Approximate values from a learned model for materials that may not exist (not calculations)

ML-DD-r2SCANH with spin-orbit coupling predicts that orthorhombic AsBiCo3GeV3 in C222 has a DD-r2SCANH minimum direct gap minus fundamental gap of 0.09 eV. ML-DD-r2SCANH with spin-orbit coupling predicts that CdZn3Se4 in P-43m has a DD-r2SCANH minimum direct gap minus fundamental gap of 0.00 eV. ML-DD-r2SCANH with spin-orbit coupling predicts that GaSi3PoAsS5 in P-31c has a DD-r2SCANH minimum direct gap minus fundamental gap of 0.18 eV. ML-DD-r2SCANH with spin-orbit coupling predicts that orthorhombic AlAsSe3 in Pnma has a DD-r2SCANH minimum direct gap minus fundamental gap of 0.05 eV. ML-DD-r2SCANH with spin-orbit coupling predicts that trigonal BaP2Zn2 in P-3m1 has a DD-r2SCANH minimum direct gap minus fundamental gap of 0.44 eV. ML-DD-r2SCANH with spin-orbit coupling gives Tm3ScCr2S9 in Fddd (remark: 4f levels left out) a DD-r2SCANH minimum direct gap minus fundamental gap of 0.03 eV. ML-DD-r2SCANH with spin-orbit coupling predicts that BiGaO3 in R-3 has a DD-r2SCANH minimum direct gap minus fundamental gap of 0.30 eV. ML-DD-r2SCANH with spin-orbit coupling gives monoclinic BaO8P2Zr in C2/m a DD-r2SCANH minimum direct gap minus fundamental gap of 0.05 eV. ML-DD-r2SCANH with spin-orbit coupling predicts that tetragonal SeTeZn2 in P-4m2 has a DD-r2SCANH minimum direct gap minus fundamental gap of 0.00 eV. ML-DD-r2SCANH predicts that orthorhombic Dy3O7Sb in C222_1 (remark: 4f levels left out) has a DD-r2SCANH minimum direct gap minus fundamental gap of 0.27 eV. ML-DD-r2SCANH with spin-orbit coupling gives triclinic Bi2O7RaW in P-1 a DD-r2SCANH minimum direct gap minus fundamental gap of 0.07 eV. ML-DD-r2SCANH with spin-orbit coupling predicts that Cs4Zn2SiGe in P21/m has a DD-r2SCANH minimum direct gap minus fundamental gap of 0.06 eV.